Estimates for ideal, clean interfaces

Formula & Functional & Work of separation [J/m²] \\
\hline
orthorhombic AlTaO$_4$ (010) on top of cubic NaF (100) & ML-estimated r2SCAN+rVV10 & 1.02 \\